Rough figures, taken from calculations and perturbed at random.

We consider Se in W at 800 K, for which the approximate r2SCAN meta-GGA segregation energy at the deepest site is about -2.76 eV.
What does approximate r2SCAN meta-GGA give for the segregation energy at the deepest site of the Mo host with Li solute at T = 600 K? -0.91 eV.
Turning to the Ni host with O solute at T = 700 K, the approximate r2SCAN meta-GGA segregation energy at the deepest site amounts to about -1.89 eV.
The short answer is that the approximate r2SCAN meta-GGA segregation energy at the deepest site for the Co host with Li solute at T = 450 K is -0.86 eV.
Within approximate r2SCAN meta-GGA, the segregation energy at the deepest site for Tl in Rh at 500 K comes to -1.0 eV.
